Surrogate-model predictions for real and hypothetical materials (not first-principles results)

ML-r²SCAN run on amorphous C58Si42 at 2.440 g/cm³ (remark: a learned potential made the glass) finished: static dielectric constant = 11.9
ML-r²SCAN run on amorphous Al41Zn30Hf29 oxide (remark: a learned potential made the glass) finished: static dielectric constant = 13.1
ML-r²SCAN run on amorphous Al60Co40 oxide (remark: a learned potential made the glass) finished: static dielectric constant = 10.5
ML-r²SCAN run on amorphous Si₀.₈₁La₀.₁B₀.₀₉O₀.₂₀₁N₁.₁₃₆ (remark: a learned potential made the glass) finished: static dielectric constant = 10.0
ML-r²SCAN run on amorphous (ZnO)₀.₆₁(HfO₂)₀.₂₉(WO₃)₀.₁ (remark: a learned potential made the glass) finished: static dielectric constant = 16.2
ML-r²SCAN run on amorphous (HfO₂)₀.₆₉₃(La₂O₃)₀.₁₅₇(Al₂O₃)₀.₁₅ (remark: a learned potential made the glass) finished: static dielectric constant = 18.5
ML-r²SCAN run on amorphous Si₀.₆₅Al₀.₃Ca₀.₀₅O₁.₁₅₈N₀.₄₂₈ (remark: a learned potential made the glass) finished: static dielectric constant = 6.78
ML-r²SCAN run on amorphous (SiO₂)₀.₆(ZrO₂)₀.₂(GeO₂)₀.₁₅(TiO₂)₀.₀₅ (remark: a learned potential made the glass) finished: static dielectric constant = 6.28
ML-r²SCAN run on amorphous Al61Te23Ti16 oxide (remark: a learned potential made the glass) finished: static dielectric constant = 12.8
ML-r²SCAN run on amorphous (Al₂O₃)₀.₉₆(Ta₂O₅)₀.₀₄ (remark: a learned potential made the glass) finished: static dielectric constant = 8.9
ML-r²SCAN run on amorphous (Al₂O₃)₀.₆₀₅(Nb₂O₅)₀.₁₄₉(MgO)₀.₂₄₆ (remark: a learned potential made the glass) finished: static dielectric constant = 11.2
ML-r²SCAN run on amorphous Si62B24Al14 oxide (remark: a learned potential made the glass) finished: static dielectric constant = 3.98